At the ML-DD-r²SCANH with spin-orbit coupling level, K2BaBr4 (space group Pbam) shows an estimated band gap E_g of 7.25 eV.
According to ML-QSGW, Ca4MnO6 (space group R-3c) has an estimated band gap E_g of 6.06 eV.